{"compound": "monoclinic LiInFe4O8", "space_group": "C2/m", "system": "300 K", "method": "ML-DFT (r2SCAN)", "lattice thermal conductivity κ_pure of isotopically pure material [W/m-K]": 11}